Approximate values: calculated results with some random noise added.

As for the N_O–Ti_Hf center in baddeleyite-type hafnium oxide, the complex binding energy for N_O^{2+} + Ti_Hf^{0} → (N_O-Ti_Hf)^{2+} (energy released on pairing) with approximate HSE06 hybrid DFT comes out at 1.1 eV.
Going by approximate r²SCAN with HSE06 band edges, the p-type SBH for NiSi on InAs(110) (remark: this method failed a lab check: a barrier's change between two contacts on one III–V crystal; this method failed a lab check: a barrier's change between two nitrides or other such compounds on Si or Ge) should be 0.8 eV.
The short answer is that the approximate HSE06 hybrid DFT complex binding energy for neutral pair from neutral constituents (energy released on pairing) for the O_N–N_i center in w-aluminum nitride is 4.32 eV.
For the Ba_Hf–Ti_Hf center in monoclinic hafnium oxide, the approximate PBE0 complex binding energy for Ba_Hf^{2-} + Ti_Hf^{-} → (Ba_Hf-Ti_Hf)^{3-} (energy released on pairing) is 0.23 eV.
The ε(+/0) − Ev for the F_O–Sc_Hf center in monoclinic hafnium oxide, according to approximate PBE0, is 0.5 eV.
Applied to the P_Si–Vac_Si center in hafnon (hafnium silicate) (remark: P_Si–v_Si can rearrange into a lower defect), approximate HSE06 hybrid DFT gives the metastable Ec − ε(−/2−) as 4.7 eV.
The approximate r²SCAN+rVV10 with HSE06 band edges prediction for the barrier height for electrons going from CsBr to LaP of the LaP(100)/CsBr(100) heterointerface is about -1.77 eV.
Approximate HSE06 hybrid DFT ε(0/−) − Ev for the B_Si–Vac_Ge center in zinc blende Si0.5Ge0.5 (F-43m, modeled as an ordered alloy) (remark: B_Si–v_Ge(0) can rearrange into a lower defect; B_Si–v_Ge(-1) can rearrange into a lower defect): 0.44 eV.
The approximate r²SCAN with HSE06 band edges functional places the p-type SBH for RhSb deposited on Si(001) (remark: this method failed its lab check) at about 0.66 eV.
Checked the approximate HSE06 hybrid DFT ε(3+/+) − Ev for S on O's site next to interstitial F in alpha-quartz SiO2 (P3221) (remark: S_O–F_i(+3) can rearrange into a lower defect; S_O–F_i(+3) may not be converged; the host may rearrange around S_O–F_i(+3)) and got about 0.29 eV.
Entry for K0.5Na0.5NbO3/BaTiO3 on K0.5Na0.5NbO3(001): approximate dielectric-dependent hybrid + spin-orbit coupling barrier height for holes going from K0.5Na0.5NbO3 to BaTiO3 = -0.53 eV.
With approximate HSE06 + spin-orbit coupling, the barrier height for electrons going from Al0.5625Ga0.4375As0.4375P0.5625 to In0.25Al0.75As0.875P0.125 for Al0.5625Ga0.4375As0.4375P0.5625/In0.25Al0.75As0.875P0.125, pseudomorphic on GaAs(001) is about -0.06 eV.
[approximate HSE06 hybrid DFT] The metastable Ec − ε(−/2−) for the C_Al–N_O center in α-alumina is about 3.2 eV.
Here the p-type SBH for I41/amd YSi2(101) on P63/mmc Sc2O2S(0001) (remark: this method failed a lab check: a barrier's change between two metals on one substrate) is given by approximate r²SCAN+rVV10 with HSE06 band edges as 2.79 eV.
